Machine-learning estimates, not calculations

a zinc aluminate (110)/magnesium germanium arsenide (110) junction was studied in ML-r²SCAN+rVV10, where its work of separation equals 1.21 J/m². a Ta3B2 (110)/aluminum phosphide (110) junction was studied in ML-r²SCAN+rVV10 (remark: this method failed a lab check: work of separation), where its work of separation equals 2.89 J/m².